# A fitted model's guesses for possibly hypothetical materials (not calculations)

With ML-r2SCAN, we obtain for Mn<sub>7</sub>NCl<sub>12</sub> (#148) a ΔH<sub>f</sub> of -1.47 eV/atom. Calculations on Ge at infinite dilution in Bi (#166) with ML-r2SCAN+rVV10 yield an E<sub>sol</sub> relative to the pure solute element of 0.67 eV. With ML-r2SCAN, we obtain for Ta3Bi2Mo4 (C2/m) a bulk modulus B<sub>0</sub> of 94 GPa. With ML-r2SCAN with hybrid band edges, we obtain for an a-Ti<sub>0.8</sub>P<sub>0.2</sub>O<sub>2.1</sub>/1L MoSe<sub>2</sub> stack (remark: a learned potential made the glass; this method failed a lab check) a conduction band offset (barrier for electrons) of 0.15 eV. Calculations on Li(110) [Im-3m] on top of CuInSe<sub>2</sub>(110) [I-42d] with ML-r2SCAN+rVV10 (remark: this method failed a lab check) yield an ideal work of separation of 1.69 J/m². Calculations on CaZn<sub>2</sub>P<sub>2</sub>(10-11) [P-3m1] on top of Cu<sub>2</sub>O(111) [Pn-3m] with ML-r2SCAN+rVV10 (remark: this method failed a lab check) yield an ideal work of separation of 1.24 J/m². With ML-HSE06+SOC, we obtain for the Ga<sub>0.25</sub>Al<sub>0.75</sub>As/Al<sub>0.75</sub>In<sub>0.25</sub>P heterojunction on a (110) GaAs substrate (remark: this method failed a lab check) a band offset VBM(Al<sub>0.75</sub>Ga<sub>0.25</sub>As) − VBM(In<sub>0.25</sub>Al<sub>0.75</sub>P) of 0.43 eV. Calculations on Cr<sub>3</sub>Sn<sub>2</sub>SiN (#227) with ML-PBEsol yield a bulk modulus B<sub>0</sub> of 172 GPa. Calculations on Cmcm BaZnOS(010) on F-43m GaAs(110), fit 2 with ML-r2SCAN+rVV10 (remark: this method failed a lab check) yield an ideal work of separation of 0.52 J/m². With ML-r2SCAN, we obtain for Zr2MnRh (P4/mmm) a G-modulus of 46.6 GPa. Calculations on a neutral O vacancy in Sc2TiO5 (C2/c) (O-rich) with ML-r2SCAN yield an E<sub>f</sub> of 6.05 eV. With an ML model of a dielectric-dependent hybrid+SOC, we obtain for the LaScO<sub>3</sub>/PbTi<sub>0.75</sub>Zr<sub>0.25</sub>O<sub>3</sub> heterojunction on a (001) BaZr<sub>0.5</sub>Sn<sub>0.5</sub>O<sub>3</sub> substrate (remark: this method failed a lab check) a band offset CBM(PbZr<sub>0.25</sub>Ti<sub>0.75</sub>O<sub>3</sub>) − CBM(LaScO<sub>3</sub>) of -2.66 eV. Calculations on Se<sub>Al</sub> in AlGeSe<sub>3</sub> (#162) (in the growth environment that most promotes this defect) with ML-r2SCAN+rVV10 with HSE06 band edges (remark: further charges may be stable) yield a defect formation energy with E<sub>F</sub> halfway between the VBM and CBM of 1.67 eV. With ML-r2SCAN, we obtain for Ca<sub>2</sub>ZnUO<sub>6</sub>(111) surface (#225) an ionization potential of 5.26 eV. With ML-r2SCAN, we obtain for LiGeBS<sub>4</sub> (#82) a conduction-band effective mass of 0.94 mₑ. Calculations on LiNbTeO6 (R3) with ML-r2SCAN yield a valence-band hole effective mass of 3.8 mₑ. Calculations on Sr<sub>3</sub>CdO<sub>4</sub>(010) surface (#31) (from the bulk band edges) with ML-HSE06 yield an ionization potential of 4.55 eV. With ML-HSE06, we obtain for Tb<sub>Sr</sub> in Sr<sub>4</sub>Nb<sub>2</sub>O<sub>9</sub> (#176) (remark: further charges may be stable; 4f levels left out) a (1+/0) defect level above the top of the valence band of 4.41 eV. Calculations on Cu<sub>2</sub>HgSiTe<sub>4</sub>(001) [I-42m] on top of IrF<sub>3</sub>(01-12) [R-3c] with ML-r2SCAN+rVV10 (remark: this method failed a lab check) yield an ideal work of separation of 1.12 J/m². Calculations on the (2-1-16) surface of SrPbO3 (R-3) with ML-r2SCAN yield a surface energy γ of 0.81 J/m². With ML-r2SCAN, we obtain for MnCuPbO<sub>4</sub> (#42) a G-modulus of 44.8 GPa. Calculations on the ZnAl<sub>2</sub>S<sub>4</sub>(111) [Fd-3m]/In<sub>4</sub>Se<sub>3</sub>(100) [Pnnm] heterointerface with ML-r2SCAN+rVV10 with HSE06 band edges yield a band offset VBM(ZnAl<sub>2</sub>S<sub>4</sub>) − VBM(In<sub>4</sub>Se<sub>3</sub>) of -1.44 eV. With ML-r2SCAN, we obtain for a Pd<sub>3</sub>P/SiGe(001) stack an interface energy of 0.18 J/m². Calculations on TlRu<sub>2</sub>O<sub>6</sub> (#227) with ML-r2SCAN yield a G-modulus of 67 GPa.